(001) Al2 Nb1 O3 surface [P4/mmm]
functional: ML-RPBE
RPBE ΔE_ads(*O): -1.43 eV

HfNb4S8 [P63/mmc], (10-13) surface
functional: an ML model of the study of adsorption in HSE06+D4 (starting from r2SCAN's structures)
HSE06-D4 E_ad of S: -1.68 eV

(110) Hf1 Sn2 surface [I4/mcm]
functional: ML-RPBE
RPBE ΔE_ads(*H): -0.37 eV

CoGeTe [P4/nmm], (001) surface
functional: ML-RPBE
RPBE-calculated adsorption energy E_ads for CH3: 1.28 eV

(111) Ge6 Nb1 Ti2 surface [C222]
functional: ML-RPBE
RPBE ΔE_ads(*H): 0.05 eV

(010) Cu2 Pd3 Sn1 surface [Cmmm]
functional: an ML model of the study of adsorption in HSE06+D4 (starting from r2SCAN's structures)
HSE06-D4 E_ad of H: -0.41 eV

(112) ordered Zr2.5Ti2.5Pb3 surface [I4_1/acd]
functional: ML-RPBE
RPBE-calculated adsorption energy E_ads for OH: -2.20 eV

(010) Be1 Cd4 Cu2 Ge1 S8 surface [Pmn2_1]
functional: ML-DFT-r2SCAN
r²SCAN adsorption energy of CO: -0.62 eV

(110) Lu2 O12 W3 surface [Ia-3d]
functional: ML-DFT-r2SCAN
carbon adsorption energy calculated with the r²SCAN functional: 4.57 eV

(001) Bi7 In5 Mn11 S23 surface [Pm]
functional: ML-RPBE
RPBE ΔE_ads(*H): 0.20 eV

Cu2MgSnTe2S2 [C2], (100) surface
functional: ML-RPBE
RPBE ΔE_ads(*H): 0.94 eV

Ti3Ge [Pm-3m], (210) surface
functional: ML-RPBE
RPBE-calculated adsorption energy E_ads for CO: -2.71 eV

(111) C2 Ga1 V4 surface [Cmcm]
functional: ML-RPBE
RPBE ΔE_ads(*O): -1.98 eV

(104) Nb3 Sn1 Ta4 surface [P4/mmm]
functional: ML-RPBE
RPBE ΔE_ads(*H): -0.94 eV

(112) As2 La1 Mn1 Ru1 surface [I-4m2]
functional: ML-RPBE
RPBE ΔE_ads(*H): -0.45 eV

(151) Bi4 Cu5 Te5 surface [C2/m]
functional: ML-RPBE
RPBE-calculated adsorption energy E_ads for CO: -0.42 eV

(10-11) Au12 Pd5 Sc2 surface [R-3m]
functional: an ML model of the study of adsorption in HSE06+D4 (starting from r2SCAN's structures)
HSE06-D4 E_ad of H: -0.43 eV

(10-11) Mg2 P1 surface [P-3m1]
functional: an ML model of the study of adsorption in HSE06+D4 (starting from r2SCAN's structures)
HSE06-D4 E_ad of S: -2.06 eV

(10-10) Ir1 Rh3 surface [P6_3/mmc]
functional: an ML model of the study of adsorption in HSE06+D4 (starting from r2SCAN's structures)
HSE06-D4 E_ad of O: 0.46 eV

In3N [P-4m2], (111) surface
functional: an ML model of the study of adsorption in HSE06 (starting from r2SCAN's structures)
ΔE_N* (HSE06): 0.99 eV

Sb5Si2 [P6/m], (10-11) surface
functional: ML-RPBE
RPBE ΔE_ads(*C): 3.58 eV

IrCuGa [P-6m2], (0001) surface
functional: an ML model of the study of adsorption in HSE06+D4 (starting from r2SCAN's structures)
HSE06-D4 E_ad of S: -1.58 eV

(113) Ge1 Ru2 Sc3 surface [P4/mmm]
functional: ML-RPBE
RPBE ΔE_ads(*H): -0.93 eV

(21-32) Hf1 N1 O1 Te1 Y1 surface [P-3m1]
functional: an ML model of the study of adsorption in HSE06+D4 (starting from r2SCAN's structures)
HSE06-D4 E_ad of H: -0.17 eV